Machine-learning estimates, not calculations

{"formula": "P42/mnm MgTa2O6(101) on P212121 ZnO2H2(001)", "xc": "estimated r²SCAN+rVV10", "interface separation energy [J m-2]": 1.51}